Estimates, from a fitted model

Columns: ML-estimated energy gap [eV]; ML-estimated highest optical mode frequency [wavenumbers]
AgY0.9Nd0.1GeO4 = 3.41 803
Li9O3N = 4.03 681
MnFTe3 = 0.87 253
WS1.79Se0.21 = 1.98 450
NaLiMoO4 = 4.44 907
GdTmV2O8 = 3.61 898
K6CuSe2S10 = 1.82 458
Na2MgGe2S6 = 2.98 467
NbO0.801Se0.089N = 1.88 796
CsIn3Si2N6 = 2.56 917
Li3Mg3Ga3Pd2Se13 = 1.79 368
C2/m TlSc5S8 = 1.78 384
SnSb1.99B0.01Te4 = 0.35 170
R32 In7S10 = 2.12 357
Al0.16In0.84N = 1.49 687
PrHSe = 1.87 776
K3Si2Ag5Bi2S11 = 1.92 508
CdMoH2O5 = 3.96 2213
Cu5As3BrO12 = 2.38 909
P2_1 Rb2FeGe3Se8 = 1.84 314
In0.8Al0.59As0.41Sb0.2 = 0.77 328
NaGaS0.34Se1.66 = 2.72 342
PdHg3(TeCl3)2 = 2.23 314
Cd0.04In0.96Se0.04As0.96 = 0.57 223
RbBaAs3O9 = 4.63 970
P2SbSr3 = 0.81 324
Ba2V4W3O18 = 1.59 993
SnCl4 = 4.64 402
RbZrAgS3 = 1.82 338
YbV3O9 = 2.73 1013
FePSe2.92S0.08 = 1.30 522
Ba2CoTaO6 = 2.09 784